Compound, Space group, Case, Functional, Barrier height for migration [eV]
Pr3Si2Se8Br, C2/c, "V_Br migration, ion charge: -1, path: the easiest", ML-r²SCAN on a learned potential's paths, 1.48
V5Si6Ir5, Cmcm, "Va_Si migration, path: the easiest", ML-r²SCAN on a learned potential's paths, 1.01
ZnCo7As2, Pnma, "Co_i diffusion, path: the easiest", ML-r²SCAN on a learned potential's paths, 0.60
K4HgZnSn2Se8, P-42m, "K migration by the vacancy mechanism, charge: 1, path: the easiest", ML-r²SCAN on a learned potential's paths, 0.55